yeah Cs1 Ga1 Se3 Te2 Y2 has an ML-estimated band gap E_g of 1.00 eV

yeah Be3 Eu1 F12 Si1 has an ML-estimated band gap E_g of 5.66 eV

yeah Bi2 Cl2 O11 Se1 has an ML-estimated band gap E_g of 4.41 eV

yeah GeO1.8I0.2 has an ML-estimated band gap E_g of 3.79 eV

yeah Ba2PtHfO6 has an ML-estimated band gap E_g of 2.69 eV

yeah Er0.06MgSi0.94O3 has an ML-estimated band gap E_g of 8.06 eV

yeah AsH4C5O6 has an ML-estimated band gap E_g of 3.66 eV

yeah Zn0.8Ca0.2O has an ML-estimated band gap E_g of 3.14 eV